These calculated values have been blurred a little, so none is exact

[approximate DFT-HSE06] rutile SnO2 (P42/mnm), Ta on Sn's site next to a vacancy of Sn (remark: the host may rearrange around Ta_Sn–v_Sn(0); Ta_Sn–v_Sn can rearrange into a lower defect; v_Sn(0) can rearrange into a lower defect; the host may rearrange around v_Sn(0); v_Sn can rearrange into a lower defect): pair binding energy (neutral defects, isolated defects minus complex) = 2.74 eV
[approximate DFT-HSE06] ZnTe (F-43m), vacancy of Te next to a vacancy of Zn (remark: v_Te can rearrange into a lower defect): pair binding energy (V_Te⁺² + V_Zn⁻² ⇌ (V_Te-V_Zn)⁰, isolated defects minus complex) = 2.04 eV
[approximate DFT-HSE06] carbon (Fd-3m, no. 227), Mg-Ge pair (Mg_C–Ge_C): pair binding energy (neutral defects, isolated defects minus complex) = 3.14 eV
[approximate DFT-HSE06] CuAu-type In0.5Ga0.5As, indium–arsenic divacancy (V_In–V_As), an ordered alloy (remark: v_In can rearrange into a lower defect): pair binding energy (neutral defects, isolated defects minus complex) = 2.8 eV
[approximate DFT-HSE06] diamond cubic elemental silicon (Fd-3m, no. 227), Sn-Au pair (Sn_Si–Au_Si): pair binding energy (Au_Si⁺¹ + Sn_Si⁰ ⇌ (Au_Si-Sn_Si)⁺¹, isolated defects minus complex) = 0.61 eV
[approximate DFT-HSE06] wurtzite GaN (P63mc), Be on Ga's site next to interstitial F (remark: Be_Ga–F_i can rearrange into a lower defect; F_i can rearrange into a lower defect): pair binding energy (E_F = E_v + E_g/2, isolated defects minus complex) = 0.34 eV
[approximate DFT-HSE06] zinc blende indium(III) phosphide (F-43m, no. 216), vacancy-Be pair (V_In–Be_In) (remark: Be_In–v_In can rearrange into a lower defect; v_In can rearrange into a lower defect): pair binding energy (Be_In⁻¹ + V_In⁻² ⇌ (Be_In-V_In)⁻³, isolated defects minus complex) = -0.33 eV
[approximate DFT-HSE06] 4H-SiC (P63mc), interstitial O next to interstitial O: pair binding energy (O_i⁰ + O_i⁰ ⇌ (O_i-O_i)⁰, isolated defects minus complex) = 0.84 eV
[approximate DFT-HSE06] wurtzite ZnO (P63mc), In on Zn's site next to Li on Zn's site (remark: a level of Li_Zn(0) may be missing; Li_Zn probably holds its hole too weakly here): pair binding energy (neutral defects, isolated defects minus complex) = 2.72 eV
[approximate DFT-HSE06] beta-trisilicon tetranitride, Si-Mg pair (Si_N–Mg_Si): pair binding energy (Mg_Si⁻¹ + Si_N⁺¹ ⇌ (Mg_Si-Si_N)⁰, isolated defects minus complex) = 2.82 eV
[approximate DFT-HSE06] c-indium sesquioxide, vacancy-C pair (V_O–C_O) (remark: C_O–v_O(+6) may not be converged; the host may rearrange around C_O(+4)): pair binding energy (C_O⁺⁴ + V_O⁺² ⇌ (C_O-V_O)⁺⁶, isolated defects minus complex) = -1.53 eV
[approximate DFT-HSE06] β-Ga2O3 (C2/m), Mg on Ga's site next to Si on Ga's site: pair binding energy (E_F = E_v + E_g/2, isolated defects minus complex) = 0.57 eV
[approximate DFT-HSE06] cubic boron monoarsenide (F-43m, no. 216), Si-Be pair (Si_B–Be_B): pair binding energy (p-type limit, E_F = E_v, isolated defects minus complex) = 0.22 eV
[approximate DFT-HSE06] corundum (aluminium oxide), Ge-C pair (Ge_Al–C_O): pair binding energy (C_O⁻¹ + Ge_Al⁺¹ ⇌ (C_O-Ge_Al)⁰, isolated defects minus complex) = 1.7 eV
[approximate DFT-HSE06] monoclinic hafnium dioxide, Ti-Sc pair (Ti_Hf–Sc_Hf): pair binding energy (neutral defects, isolated defects minus complex) = 0.03 eV
[approximate DFT-HSE06] boron nitride (F-43m, no. 216), O-O pair (O_N–O_N): pair binding energy (O_N⁻¹ + O_N⁺¹ ⇌ (O_N-O_N)⁰, isolated defects minus complex) = 1.71 eV